# Properties predicted by machine learning for known or invented materials

[ML-RPBE] tetragonal Pt3Si2Zn(001) surface [P4/mmm, No. 123]: E_ads(H) from RPBE = -0.12 eV
[ML-RPBE] orthorhombic Pt4Ir3O14(100) surface [Cmmm, No. 65]: E_ads(Cl) from RPBE = 0.07 eV
[ML-RPBE] AlIr [P-6m2], (10-10) surface: E_ads of OH (RPBE) = -0.67 eV
[an ML model of the study of adsorption in HSE06+D4 (starting from r2SCAN's structures)] double perovskite Ba2CaTeO6(100) surface: ΔE_ads(OH) at the HSE06-D4 level = 0.80 eV
[ML-r²SCAN] monoclinic NaLiTiSnS7(10-1) surface [Pm, No. 6]: H adsorption energy (r2SCAN) = -0.06 eV
[an ML model of the study of adsorption in HSE06+D4 (starting from r2SCAN's structures)] SrMg3Ge2 [Pnma], (100) surface: adsorption energy of hydrogen from HSE06 with the D4 dispersion correction = -0.40 eV
[ML-RPBE] Cu19Ge16 [P1], (010) surface: E_ads of OH (RPBE) = -0.01 eV
[ML-RPBE] Sr3Ag [Pnma], (011) surface: E_ads(H) from RPBE = -0.51 eV
[ML-RPBE] orthorhombic Ni6C5(310) surface [Pmmm, No. 47]: E_ads(H) from RPBE = -0.44 eV
[ML-r²SCAN] Y11Se8S8 [P-4], (121) surface: N adsorption energy (r2SCAN) = -0.10 eV
[ML-RPBE] tetragonal Ni8Zn2Sb(114) surface [I41/a, No. 88]: E_ads(H) from RPBE = -0.59 eV
[an ML model of the study of adsorption in HSE06 (starting from r2SCAN's structures)] MnFe2Pd [I-4m2], (110) surface: HSE06 adsorption energy of H = -0.63 eV
[an ML model of the study of adsorption in HSE06+D4 (starting from r2SCAN+rVV10's structures)] orthorhombic Cu3S(101) surface [Imm2, No. 44]: adsorption energy of oxygen from HSE06 with the D4 dispersion correction = 1.73 eV
[an ML model of the study of adsorption in HSE06+D4 (starting from r2SCAN's structures)] LiNi2B2 [P4/mbm], (201) surface: adsorption energy of hydrogen from HSE06 with the D4 dispersion correction = -0.80 eV
[an ML model of the study of adsorption in HSE06 (starting from r2SCAN's structures)] ZnSiN2 [I-42d], (110) surface: HSE06 adsorption energy of O = 1.90 eV
[an ML model of the study of adsorption in HSE06+D4 (starting from r2SCAN's structures)] orthorhombic ZrScZn(001) surface [Pnma, No. 62]: adsorption energy of hydrogen from HSE06 with the D4 dispersion correction = -1.30 eV
[an ML model of the study of adsorption in HSE06+D4 (starting from r2SCAN's structures)] Ca2V2Ir [I4/mmm], (110) surface: adsorption energy of nitrogen from HSE06 with the D4 dispersion correction = -2.29 eV
[ML-RPBE] trigonal Na3Cu2Ga(0001) surface [P-3m1, No. 164]: E_ads of CH3 (RPBE) = 0.96 eV
[an ML model of the study of adsorption in HSE06+D4 (starting from r2SCAN+rVV10's structures)] Ba7CaNi8Sn4 [P3m1], (0001) surface: adsorption energy of sulfur from HSE06 with the D4 dispersion correction = -2.49 eV
[ML-RPBE] tetragonal Rh2Ir3(105) surface [I4/mmm, No. 139]: E_ads(H) from RPBE = -0.39 eV
[ML-RPBE] tetragonal Sc3Ti16Al2(103) surface [I-4m2, No. 119]: E_ads(O) from RPBE = -3.36 eV
[an ML model of the study of adsorption in HSE06+D4 (starting from r2SCAN's structures)] monoclinic Y2Ta3Si4(100) surface [P21/c, No. 14]: ΔE_ads(H2O) at the HSE06-D4 level = -1.05 eV
[ML-RPBE] MgRh2Sb [I4/mmm], (100) surface: E_ads of CO (RPBE) = -1.33 eV
[an ML model of the study of adsorption in HSE06 (starting from r2SCAN's structures)] orthorhombic La2Rh4Bi3(110) surface [Cmce, No. 64]: adsorption energy E_ads of CO calculated with the HSE06 hybrid functional = -2.19 eV
[ML-RPBE] tetragonal TbNi2Sb2(112) surface [P4/nmm, No. 129]: E_ads of CH3 (RPBE) = 0.77 eV
[an ML model of the study of adsorption in HSE06 (starting from r2SCAN's structures)] cubic ScPd3(111) surface [Pm-3m, No. 221]: HSE06 adsorption energy of H = -0.81 eV
[an ML model of the study of adsorption in HSE06 (starting from r2SCAN's structures)] orthorhombic Nb6CuC3Sb2(131) surface [Cmcm, No. 63]: HSE06 adsorption energy of S = -2.66 eV
[ML-RPBE] CaLa2Mg [P3m1], (10-10) surface: E_ads(O) from RPBE = -2.99 eV
[an ML model of the study of adsorption in HSE06 (starting from r2SCAN's structures)] orthorhombic Ag3SnF8(110) surface [C222, No. 21]: HSE06 adsorption energy of F = 1.93 eV
[an ML model of the study of adsorption in HSE06+D4 (starting from r2SCAN's structures)] monoclinic Hf4AgSi4(51-2) surface [C2/m, No. 12]: adsorption energy of hydrogen from HSE06 with the D4 dispersion correction = -0.72 eV
[ML-r²SCAN] WCdAs2 [P2/m], (101) surface: r2SCAN-calculated adsorption energy E_ads for H2O = -0.46 eV
[ML-RPBE] tetragonal ScNb3C3(001) surface [P42/mnm, No. 136]: E_ads(N) from RPBE = -2.15 eV